HfV6Sb4 (space group P-6m2); ML-DFT (r2SCAN); relative change in magnetic moment per unit volumetric strain, (dM/M)/(dV/V): 2.90
orthorhombic Rb$_{2}$S$_{3}$ (010)/orthorhombic HfSi (210) interface, fit 4; ML-r2SCAN+rVV10; shortest film–substrate distance: 2.39 angstrom
C16H9CrMnO7 (space group Imm2); ML-r2SCAN+rVV10; elastic stiffness C44: 6.2 GPa
tetragonal CaCo$_{2}$B$_{2}$ (space group No. 139); ML-DFT (r2SCAN); lightness in the CIE L*a*b* color space: 68.9
orthorhombic Sc$_{6}$Pd$_{5}$Ge (space group No. 31); ML-DFT (r2SCAN); ratio of absorption cross-section to particle volume for a small sphere suspended in water at wavelengths of 700 to 1350 nm: 6.85 μm²/μm³
rhombohedral Gd$_{3}$BiO$_{6}$ (space group No. 166); ML-DFT (r2SCAN); m*$_{DOS}$ (electrons): 3.2 m_0
hexagonal V$_{2}$NaMnF$_{6}$ (space group No. 194), T = 300 K; ML-r2SCAN+U; median mean free path of heat-carrying phonons: 12.4 nm
tetragonal SrZn$_{2}$Se$_{2}$ (space group No. 141), Li at the Sr position, under the most favorable growth conditions for the defect; ML-r2SCAN+rVV10 with HSE06 band edges (remark: further charges may be stable); defect formation energy at the valence band maximum (q = 0): 0.75 eV